Formula  Space group  Method  Elastic anisotropy index Aᵁ
trigonal V5W4  P-3m1  ML-r²SCAN  0.91
orthorhombic SrIrGa4  Pmma  ML-r²SCAN  0.78